Estimates for ideal, clean interfaces

compound  method  remark  work of separation [J/m²]
P6_3mc InN(10-10)/Immm Sr2PdO3(001) junction  ML-predicted r2SCAN+rVV10  -  1.19
Pnma PdGe(011)/P6_3/mmc Ti(10-10) junction  ML-predicted r2SCAN+rVV10  -  3.37
Pm-3m YB6(111) on Cm ScAl3N4(010) [wurtzite (11-20)]  ML-predicted r2SCAN+rVV10  this method failed a lab check: work of separation  2.09
Cmcm VB(010)/Pm-3m TmMg(110) junction  ML-predicted r2SCAN+rVV10  -  3.52
F-43m AlP(110) on I41/a BaWO4(001)  ML-predicted r2SCAN+rVV10  -  0.85
P4_2/nmc ZrO2(100)/Immm CsS(101) junction  ML-predicted r2SCAN+rVV10  -  0.92
Fm-3m NdSb(100)/F-43m BN(110) junction  ML-predicted r2SCAN+rVV10  this method failed a lab check: work of separation  0.65
Pnma PtGe(101)/R-3c InF3(10-11) junction  ML-predicted r2SCAN+rVV10  this method failed a lab check: work of separation  0.67
Sr(111) on WSi2(110) (molybdenum disilicide structure)  ML-predicted r2SCAN+rVV10  this method has passed no lab check, and failed one on pairs that react  1.82
P21 Te2O5(001) on Fm-3m Mg2Si(111)  ML-predicted r2SCAN+rVV10  -  1.25
Pnma GeSe(100)/R-3m NaYS2(0001) junction  ML-predicted r2SCAN+rVV10  -  0.36
P6_3/mmc Hf(0001)/P6/mmm LaGa2(0001) junction  ML-predicted r2SCAN+rVV10  -  3.42
Al-ended Ti2AlN(0001)/V(110) interface  ML-predicted r2SCAN+rVV10  this method has passed no lab check, and failed one on pairs that react  4
P6_3/m Si3N4(10-10)/Fm-3m ThO2(110) junction  ML-predicted r2SCAN+rVV10  -  2.43
Fm-3m DyH2(111)/R-3m KSmS2(10-11) junction  ML-predicted r2SCAN+rVV10  this method failed a lab check: work of separation  0.77
P2_1/c Pt5Se4(001)/P6_3/mmc Ti2GaC(0001) junction  ML-predicted r2SCAN+rVV10  -  3.63